Calculated results with some random noise added

| Compound | Space group | Case | Functional | Remark | Result |
|---|---|---|---|---|---|
| monoclinic HfO2 | - | interstitial N next to interstitial N | approximate HSE06 | the host may rearrange around N_i–N_i(-4); N_i–N_i(-4) may not be converged | transition level above valence band (-2/-4) 4.53 eV |
| cuprite Cu2O | - | one H atom in an interstitial position and the Na-on-Cu substitution on neighbouring sites | approximate HSE06 | Na_Cu–H_i(-1) is lower with its parts further apart; the host may rearrange around H_i(-1) | binding energy at E_F = the conduction band's bottom 0.08 eV |
| alpha-Al2O3 | - | F_O-V_O complex | approximate HSE06 | F_O–v_O(-2) has rearranged away from the named sites | location of ε(-1/-2) above the valence band edge 8.21 eV |
| 4H-SiC | - | V_Si-H_i pair | approximate HSE06 | v_Si–H_i can rearrange into a lower defect; v_Si can rearrange into a lower defect | pair binding energy (v_Si(-1) + H_i(-1) → v_Si–H_i(-2)) 4.18 eV |
| HfZrO4 | Pc | nearest-neighbour configuration of one La atom in place of a host Zr atom and La substituting for Zr, an ordered alloy | approximate HSE06 | La_Zr–La_Zr(+1) has rearranged away from the named sites; the host may rearrange around La_Zr–La_Zr(+1); a lower state of La_Zr–La_Zr(+1) may be missing; the host may rearrange around La_Zr(+1) | binding energy (positive if they attract) (La_Zr(0) + La_Zr(+1) → La_Zr–La_Zr(+1)) 1.61 eV |
| hafnon (HfSiO4) | - | F_O-Ti_Hf complex | approximate HSE06 | - | binding energy (positive if they attract) (F_O(+1) + Ti_Hf(0) → F_O–Ti_Hf(+1)) 0.4 eV |
| h-BN | P63/mmc | B monovacancy and substitutional C on the N site on neighbouring sites | approximate HSE06 | C_N–v_B(+2) can rearrange into a lower defect; C_N–v_B can rearrange into a lower defect; v_B can rearrange into a lower defect | charge-conserving binding energy for C_N(+1) + v_B(0) + h⁺ → C_N–v_B(+2) 7.62 eV |
| cubic Y2O3 | Ia-3 | substitutional N on the O sublattice next to a vacancy on the O site | approximate HSE06 | - | transition level above valence band (0/-1) 4.21 eV |
| diamond cubic Si | Fd-3m | B_Si-In_Si complex | approximate HSE06 | - | energy lowering upon pairing, B_Si(-1) + In_Si(-1) → B_Si–In_Si(-2) -0.08 eV |
| TiO2 | I41/amd | W on interstitial sites, q = +4, anatase | approximate HSE06 | - | diffusion barrier (in all three dimensions) 2.21 eV |
| β-Ga2O3 | C2/m | first-neighbour pair formed by S substituting for O and substitutional Fe on the Ga site | approximate HSE06 | - | complex binding energy, Fe_Ga(-1) + S_O(0) → Fe_Ga–S_O(-1) 0.44 eV |
| wurtzite GaN | - | Be_Ga-S_N pair | approximate HSE06 | - | binding energy for E_F pinned at the valence band's top 0.73 eV |
| zinc-blende GaP | F-43m | substitutional Cd on the Ga site with the V_Ga defect as its nearest neighbour | approximate HSE06 | Cd_Ga–v_Ga can rearrange into a lower defect; v_Ga can rearrange into a lower defect | complex binding energy, Cd_Ga(-1) + v_Ga(-2) → Cd_Ga–v_Ga(-3) -0.34 eV |
| GeO2 | P42/mnm | Pd on interstitial sites carrying total charge +2, rutile | approximate r2SCAN | - | migration enthalpy (along [0 0 1]) 1.3 eV |
| zinc-blende GaAs | F-43m | B on Ga's site next to a vacancy of As | approximate HSE06 | B_Ga–v_As can rearrange into a lower defect | E_C − ε(+3/+1) 1.26 eV |
| B4 ZnO | - | In at a site normally held by Zn with H at an interstitial site as its nearest neighbour | approximate HSE06 | - | binding energy evaluated at the conduction band's bottom -0.25 eV |
| bixbyite In2O3 | - | complex of titanium in place of one indium atom and an extra, interstitial hydrogen atom | approximate HSE06 | - | neutral complex dissociation energy -0.29 eV |
| GaSb | - | diffusing W interstitials carrying total charge 0, zinc-blende | approximate r2SCAN | At the highest saddle the closed shell isn't the lowest electronic state; If the spin changes on the way, to 2 unpaired electrons, the barrier in r2SCAN in the smaller cell could be as low as 1.24 eV; In r2SCAN, in the smaller cell, this record's own spin lies at only 1.50 eV at the highest saddle of the path with 2 unpaired electrons; If the spin changes on the way, to 4 unpaired electrons, the barrier in HSE06 could be as low as 1.10 eV | migration enthalpy (in all three dimensions) 2.12 eV |
| diamond | - | Al_C-N_C complex | approximate HSE06 | - | transition level above valence band (+1/0) 0.38 eV |
| zinc-blende InP | F-43m | Zn at an In site paired with a Zn atom occupying an In site | approximate HSE06 | - | binding energy at E_F = the conduction band's bottom -0.42 eV |
| ordered zinc-blende SiGe | - | interstitial vanadium diffusion, q=+2, unpaired electrons: 3 | approximate r²SCAN | - | migration barrier (in all three dimensions) 1.19 eV |
| wurtzite AlN | - | nearest-neighbour pair of one C atom in place of a host N atom and a vacancy left by a missing Al atom | approximate HSE06 | C_N–v_Al(+5) can rearrange into a lower defect; C_N–v_Al(+5) may not be converged; C_N–v_Al(+4) can rearrange into a lower defect; C_N–v_Al(+4) may not be converged; C_N–v_Al can rearrange into a lower defect | depth of the +5/+4 level below the CBM 5.52 eV |
| crystalline InGaZnO4, with Ga and Zn ordered in rows | - | single Li atom replacing Zn as a nearest neighbour of the Si-on-Ga substitution | approximate HSE06 | - | equilibrium binding energy at mid-gap 0.34 eV |
| BAs | F-43m | tellurium hopping via vacancies, zinc-blende, on As's site, paired with a vacancy of As, charge -2 | approximate r2SCAN | In r2SCAN the search met a form with two or more host atoms on other elements' sites, 8.0 eV under the path's top; The r2SCAN search in 64 sites also met a path whose top is at only about 7.8 eV; The program warned of excitonic_instability at the lowest form or on the highest hop, so an electronic state may not be the lowest | energy barrier for diffusion (excluding formation) (in all three dimensions) 9.09 eV |
| ordered zincblende In0.5Ga0.5As | P-4m2 | diffusion of interstitial vanadium, q=+2, unpaired electrons: 3 | approximate r2SCAN | - | migration barrier (within the (0 0 1) plane) 1.2 eV |
| Si2N2O | Cmc21 | +2 state of Ca atom at an interstitial site, orthorhombic | approximate r2SCAN | - | energy barrier for diffusion (excluding formation) (along [0 0 1]) 1.24 eV |
| hexagonal La2O3 | - | Ru in interstitial configuration [+1], unpaired electrons: 1 | approximate r2SCAN | - | rate-limiting migration barrier (within the (0 0 1) plane) 2.35 eV |
| baddeleyite (ZrO2) | - | scandium substituting for zirconium next to titanium on the zirconium site | approximate HSE06 | - | binding energy of the -2 complex -0.72 eV |
| α-quartz SiO2 | - | O interstitial and Sn substituting for Si on neighbouring sites | approximate HSE06 | - | defect-pair binding energy for Sn_Si(0) + O_i(0) → Sn_Si–O_i(0) -0.22 eV |
| zinc-blende ZnS | - | nearest-neighbor pair of a Zn vacancy and substitutional Al on the Zn sublattice | approximate HSE06 | - | binding energy with the Fermi level at mid-gap 0.95 eV |
| cassiterite (SnO2) | - | first-neighbour pair formed by a single O vacancy and N on the O sublattice | approximate HSE06 | - | neutral binding energy 1.71 eV |
| MgO | - | 0 state of interstitially diffusing Ge, rock-salt | approximate r2SCAN | - | migration barrier (within the (1 1 1) plane) 0.37 eV |